Machine-learning estimates for real and hypothetical materials (not calculations).

crystal  symmetry  case  functional  remark  result
amorphous Al-Na-P-O (cation ratio Al:Na:P = 71:15:14)  -  -  ML-r2SCAN with HSE06's shift  a learned potential made the glass; this method failed a lab check  predicted E_g (Tauc) 5.85 eV
Ga3AlP4  P-43m  Cr on Ga's site  an ML model of the study of a defect (r2SCAN, against HSE06's band edges)  further charges may be stable  E_form (mid-gap Fermi level, growth conditions favoring the defect) 1.57 eV
Ga2Mg3N4  #15  Ga antisite on the Mg site  ML-r2SCAN with HSE06 band edges  further charges may be stable  acceptor ionization energy (0/1-) 2.90 eV
Ir8Fe4Zr  #139  (100) surface  ML-RPBE  -  energy of hydrogen adsorption with the revised Perdew–Burke–Ernzerhof (RPBE) functional -0.58 eV